Estimates, from a fitted model

For each compound: ML-estimated lattice parameter [ångströms]; ML-estimated thermal conductivity [W m⁻¹ K⁻¹]; ML-estimated atomic volume Ω [Å³/atom]; ML-estimated highest zone-centre phonon frequency [cm⁻¹]; ML-estimated incompressibility [GPa]
Cs3Sb0.79Bi1.21Br9 [No. 164] is 8.87, 0.24, 38.6, 207, 13.6
Co1.47Fe0.53CrGa intermetallic [No. 216] is 5.591, 5.6, 12.05, 261, 185
titanium cobalt nickel oxide (TiCo0.06Ni0.94O3) [No. 148] is 5.078, 4.8, 10.08, 726, 190
IrRuCo0.25Sb0.5Bi0.5 [No. 216] is 7.47, 9, 16.70, 265, 198
Cs3B12H12Br [No. 166] is 10.39, 1.7, 13.55, 2635, 22.3
sodium platinum fluoride (NaPtF6) [No. 148] is 6.076, 1.8, 13.45, 584, 22.9
TiIn12 intermetallic [No. 139] is 9.49, 20, 24.9, 159, 46.2
TiZn0.57Ga2.43 intermetallic [No. 221] is 4.283, 38, 15.60, 279, 105
LaNb6Si4 [P-6m2] is 8.20, 14, 17.48, 428, 159
Hf0.3Ta0.7C0.94 [Fm-3m] is 4.498, 38, 11.37, 648, 311
rubidium iridium oxide (Rb11Ir5O16) [No. 208] is 7.40, 1.6, 19.10, 678, 41.1
strontium lithium hafnium fluoride (SrLi2HfF8) [No. 82] is 5.343, 2.2, 12.24, 542, 61
CeSiOs3 [No. 221] is 5.636, 7.5, 16.88, 387, 200
Ga0.16Cu3.84H6Cl2O6 [No. 166] is 6.36, 2.9, 10.72, 2861, 45.1
Rh0.17Ge0.83 [Fm-3m] is 7.66, 10, 17.61, 262, 105
ZrTa2 intermetallic [No. 227] is 6.39, 16, 19.94, 220, 148
Hf0.57Zr0.43O2 [I41/amd] is 4.655, 5.9, 11.55, 764, 192
niobium iron copper oxide (NbFeCu2O6) [No. 225] is 5.720, 3.0, 11.21, 785, 122
V0.2B2Mo0.8 [No. 194] is 3.027, 43, 8.58, 913, 281
VAsRh [No. 189] is 6.270, 5.0, 14.30, 304, 171
La0.7Sm0.3Hg2 intermetallic [No. 191] is 5.774, 11, 25.3, 134, 61
Ru0.59Rh0.41 intermetallic [No. 194] is 2.747, 90, 13.61, 254, 286
Nb2PN [P63/mmc] is 3.189, 27, 13.12, 571, 242
yttrium aluminum gallium carbide (Y2Al0.1Ga0.9C) [No. 194] is 4.323, 6.2, 20.7, 500, 87
CoSi0.99P0.01 [No. 198] is 4.720, 7.9, 10.98, 434, 210
Cs2FeCoC6N6 [Fm-3m] is 9.48, 2.0, 17.12, 1940, 52
Nb0.1615Ti0.2525Mo0.588Co1.998 intermetallic [No. 227] is 7.43, 11, 12.34, 352, 238
Eu2MnGe2O7 [No. 113] is 8.38, 2.7, 15.16, 802, 92
SmInNi0.15Pt0.85 [P-62m] is 7.99, 11, 21.9, 189, 100
YC4Rh4 [No. 137] is 5.349, 13, 11.99, 1013, 209
Fe2SiRu [No. 225] is 5.819, 20, 11.96, 325, 221
EuGe4Cu3S12 [No. 204] is 9.87, 1.5, 21.0, 435, 47.2